Machine-learning estimates, not calculations

Compound & Theory & Remark & Work of separation [J m⁻²] \\
\hline
Cmcm ZrSi2(010) on Fm-3m BaS(100) & ML-predicted r2SCAN+rVV10 & this method failed a lab check: work of separation & 1.07 \\
ZrMo$_2$(110) (Fd-3m)/TaRu(101) (P4/mmm) & ML-predicted r2SCAN+rVV10 & - & 4.85 \\
Sc$_2$C(0001) (P-3m1)/Nb$_3$S$_4$(11-20) (P6$_3$/m) & ML-predicted r2SCAN+rVV10 & - & 2.48 \\
AuSn(0001) (P6$_3$/mmc)/GaSb(111)A (F-43m) & ML-predicted r2SCAN+rVV10 & this method failed a lab check: work of separation & 1.41 \\